These calculated values have been blurred a little, so none is exact.

If you need the pair binding energy (F_O^• + S_O^× → (F_O-S_O)^•, isolated defects minus complex) for F on O's site next to S on O's site in monoclinic HfO2 (P21/c) (remark: a level of F_O–S_O may be missing), approximate PBE0 gives 0.2 eV.
The approximate HSE06 (VASP, on a learned potential's structure, coarse mesh) number for the grain boundary segregation energy per defect of Mo Σ9(114) GB + O_i (site 1) + C_i (site 3) is about -2.01 eV.
Note that the approximate HSE06 with spin–orbit coupling band offset VBM(ZnSe) − VBM(Zn0.4375Mg0.5625S) for the interface of ZnSe with Zn0.4375Mg0.5625S, coherently strained to (001)-oriented GaAs is about 0.96 eV.
For a system consisting of the hydrogen interstitial at the interface between AlN and the GaN(0001) substrate (2D concentration of 2.85×10¹⁴ atoms per cm²), the approximate r2SCAN meta-GGA bulk-to-interface segregation energy ΔE_seg (GaN bulk reference) is about 0.01 eV.
Turning to N on S's site next to Se on S's site in 2H-MoS2 (P63/mmc) (remark: N_S–Se_S(-1) has its parts in two layers), the approximate HSE06 hybrid DFT (0/−) level relative to the valence band maximum amounts to 0.79 eV.
The three-dimensional migration energy obtained with approximate r2SCAN meta-GGA for diffusion of interstitial aluminum in cuprite Cu2O (q=+1) (remark: The r2SCAN search in the smaller supercell gave a path whose top lies 0.6 eV above this path's highest saddle in that same cell; r2SCAN's barrier changed by +0.35 eV from the smaller supercell to the larger, so it may not be converged in the cell's size; In r2SCAN a form with the displaced host atom further from the guest, or the host further rearranged, lies up to 0.2 eV below the lowest compact form) is about 0.25 eV.
With the approximate r²SCAN+rVV10 with HSE06 band edges functional, the band offset VBM(GeTe) − VBM(Cu2MgSiS4) for a GeTe(111) [Fm-3m]/Cu2MgSiS4(010) [Pmn21] stack works out to 1.28 eV.
Turning to a Σ17(410) grain boundary in Cu with C in hole 1 and C in hole 2 and C in hole 3 and C for its roomy atom, the approximate LDA (Quantum ESPRESSO, on a learned potential's structure) grain boundary segregation energy per defect amounts to -1.38 eV.
The entry for the interface of MgS0.625Te0.375 with MgSe0.9375Te0.0625, coherently strained to (001)-oriented InP records the approximate HSE06 with spin–orbit coupling band offset VBM(MgS0.625Te0.375) − VBM(MgSe0.9375Te0.0625) as about 0.63 eV.
What does approximate r2SCAN meta-GGA give for the migration energy for two-dimensional diffusion in the (1 0 0) plane of diffusion of interstitial iron in monoclinic ZrO2 (q=0, unpaired electrons: 2)? 2.46 eV.
